Calculated results with some random noise added

At the approximate HSE06 level, a nearest-neighbor pair of substitutional Y on the Hf sublattice and Mg substituting for Hf in HfZrO4 (Pc) (an ordered alloy) (remark: Mg_Hf–Y_Hf(-3) can rearrange into a lower defect; Mg_Hf–Y_Hf can rearrange into a lower defect) shows a binding energy for Mg_Hf(-2) + Y_Hf(-1) → Mg_Hf–Y_Hf(-3) of -0.27 eV.